{"formula": "Ce2PuO4Te", "sg": "P4/mmm, tetragonal", "case": "neutral V_O center, O-rich regime", "xc": "ML-r²SCAN+U", "E_f [eV]": 5.99}
{"formula": "HgSb2", "sg": "Pna21", "xc": "ML-r2SCAN", "effective mass of electrons [mₑ]": 0.118}
{"formula": "GaAs0.6875Sb0.3125/In0.125Al0.625Ga0.25As0.5Sb0.5 heterojunction on InP(001)", "xc": "ML-HSE06 with spin–orbit coupling", "remark": "this method failed a lab check", "valence-band offset (GaAs0.6875Sb0.3125 minus In0.125Al0.625Ga0.25As0.5Sb0.5) [eV]": 0.20}
{"formula": "film of bcc sodium(100) on monoclinic aluminum niobate (20-1)", "xc": "ML-r²SCAN+rVV10", "remark": "this method failed a lab check", "ideal work of separation (W_sep) [J/m²]": 0.88}